Learned estimates of DFT results for real and hypothetical materials (not simulated directly)

[ML-DFT-r2SCAN] ScAuGa2 (space group Cmcm, #63): plasma frequency = 4.07 eV
[ML-DFT-r2SCAN] BaNiZn2 (space group Cmcm, #63): plasma frequency = 3.92 eV
[ML-DFT-r2SCAN] GdNbAl2Ru6O2 (space group P-3, #147): plasma frequency = 3.11 eV
[ML-DFT-r2SCAN] MgCoIn (space group P42/mmc): plasma frequency = 2.15 eV